# Predictions of a model fitted to DFT for real and hypothetical materials

ML-r²SCAN+rVV10 run on Rb₄In₁₄Ni₉Pt(011̄5) surface (R3̄m) finished: WF = 3.26 eV
ML-r²SCAN+rVV10 with HSE06 band edges run on F4̄3m BAs(110) on top of P6₃/mmc MoS₂(0001), lattice match 2 finished: VBM of the film relative to the substrate = 0.20 eV
ML-r²SCAN+D3 run on As₆₅Ge₂₇Si₈ glass (remark: a learned potential made the glass) finished: formation energy per atom = -0.08 eV per atom
ML-DFT-r2SCAN run on KCuTa2O6 (P42/nmc) finished: estimated band gap = 0.80 eV
ML-DFT-HSE06 run on Sr₃CaCd₁₆S₂₀ (F222) finished: estimated band gap = 2.30 eV
ML-r²SCAN+rVV10 run on Dy(H2PO2)3 (C2/m), Dy and O on each other's sites, charge: 0 finished: total energy change on exchanging the positions of two nearby atoms = 8.28 eV
ML-r²SCAN+rVV10 with HSE06 band edges run on Fm3̄m KBr(100) on top of R3̄m NaInSe₂(101̄1), lattice match 2 finished: VBM of the film relative to the substrate = -1.28 eV
ML-DFT-r2SCAN run on AlSi gate on a-HfO₂, with 4.5 O/nm² at the interface (remark: a learned potential made the glass) finished: unrelaxed W_sep = 3.31 J/m2